In place of calculations or measurements, all entries below give a machine-learned model's estimate of what the named method would yield. Some random noise has been added.

Evaluating the defect binding energy (pair and separate parts all uncharged, positive means bound) for Ga substituting for Te in the first coordination shell of the Sc adatom in monolayer MoTe2 with estimated HSE06 gives 0.6 eV.
In this work, the defect-pair binding energy (all species neutral, positive for attraction) for germanium with Mo on a host lattice site sitting right next to substitutional Mg at the estimated HSE06 level is 1.32 eV.
The entry for the P_Ge substitutional defect in the interfacial region of La5Si3/Ge(111) (remark: an idealized interface) records the estimated r2SCAN best-site segregation energy (interface minus semiconductor interior) as -1.18 eV.
Method: estimated r2SCAN+rVV10; property: relaxed separation work (lower of the values for leaving the impurity on the film or on the substrate); structure: Zn(0001) bonded to Ga2O3(100) (β-gallia structure) with F at a dose of 8.5e14 cm^-2 in between (remark: this method failed a lab check: a work of adhesion's change between two substrates); value: 0.8 J/m².
